triclinic Nd2Y4Mn3Se4S8 [P1, triclinic] was studied in ML-r2SCAN, where its modulus of rigidity equals 31.7 GPa. hexagonal NaCrSeS [P63mc, hexagonal] was studied in ML-r2SCAN, where its enthalpy of formation equals -1.16 eV atom⁻¹. Within ML-HSE06, the (110) surface of La3Ag3Sb4 [I-43d] (from the bulk band edges) is found to have a VBM depth below vacuum of 4.62 eV. an a-Si0.6B0.4O1.8/ML WSe2 gate stack was studied in ML-r2SCAN with hybrid band edges (remark: a learned potential made the glass; this method failed a lab check), where its electron barrier from WSe2 into Si0.6B0.4O1.8 equals 2.67 eV. LaIr2 deposited on CdSe(0001) was studied in ML-r2SCAN with HSE06 band edges (remark: this method failed a lab check), where its n-type Schottky barrier height equals -0.56 eV. Within ML-r2SCAN, a crystalline Nb3AlN4 gate on a-HfO2, with 2 O/nm² at the interface (remark: a learned potential made the glass; this method failed a lab check) is found to have an effective work function of the metal on the dielectric of 3.92 eV. Li on Ca's site in K2Ca6Si4O15 [P2/c] was studied in ML-r2SCAN with HSE06 band edges (remark: further charges may be stable), where its charge-state transition level (0/-1) referenced to the VBM equals 1.46 eV. Within ML-r2SCAN, Ir and Pt on each other's sites in orthorhombic Hf2Ir5Pt [Pbam, orthorhombic] (charge: 0) is found to have a formation energy of a close antisite pair of 0.26 eV. monoclinic ordered K0.5Li1.5Si2O5 [C2/m, monoclinic] was studied in ML-r2SCAN+rVV10, where its K0 equals 55 GPa. Within ML-PBEsol + SOC, orthorhombic Y6Co2Au [Immm, orthorhombic] is found to have an intrinsic resistivity at 300 K of 210 micro-ohm cm. Within ML-r2SCAN, Cd2Be9Te9 [P3m1] (temperature: 300) is found to have a mean κ_lat at 300 K with no phonon–isotope scattering (r2SCAN phonon BTE) of 15.2 W/(m K). Within ML-r2SCAN, amorphous Fe61B29Zr10 (remark: a learned potential made the glass) is found to have an E_form of -0.07 eV atom⁻¹. Within ML-r2SCAN+D3, amorphous Se72Sb19Ge5Si4 (remark: a learned potential made the glass) is found to have an E_form of -0.13 eV atom⁻¹. SrGeO3/SrTiO3 on SrGeO3(001) was studied in an ML model of a dielectric-dependent hybrid + SOC (remark: this method failed a lab check), where its electron barrier from SrGeO3 into SrTiO3 equals 1.22 eV. Within ML-r2SCAN, TiV4Cr [P4/mmm] is found to have a K0 of 124 GPa. Within ML-r2SCAN+rVV10 with HSE06 band edges, ZnF2(100) (rutile type) covered by Pd(111) is found to have an n-type Schottky barrier height of 1.93 eV. an Ag3Ru gate on a-HfO2 was studied in ML-r2SCAN (remark: a learned potential made the glass), where its unrelaxed work of separation equals 0.60 J/m2. Within ML-r2SCAN, monoclinic Sc3Pt12Al [C2/m, monoclinic] is found to have a ħω_p of 3.45 eV. a (211)-oriented tetragonal EuScGe surface [I4/mmm, tetragonal] was studied in ML-r2SCAN, where its WF equals 3.01 eV. Within ML-r2SCAN+rVV10 with HSE06 band edges, a hexagonal Cr2AlC(0001) contact to cubic Mg2Sn(111) (remark: this method failed a lab check) is found to have an n-type Schottky barrier height of -0.17 eV. Within ML-r2SCAN, monoclinic V3CSe3 [P21/m, monoclinic] is found to have an enthalpy of formation of -0.78 eV atom⁻¹. amorphous Sb53S47 was studied in ML-r2SCAN (remark: a learned potential made the glass), where its εs equals 24.5. a (111)-oriented tetragonal Mn2FeZnN surface [P4/mmm, tetragonal] was studied in ML-r2SCAN, where its WF equals 4.74 eV. GaAs0.3125P0.5Sb0.1875/AlAs0.75P0.25 on InP(001) was studied in ML-HSE06 + SOC (remark: this method failed a lab check), where its hole barrier from GaAs0.3125P0.5Sb0.1875 into AlAs0.75P0.25 equals 0.66 eV.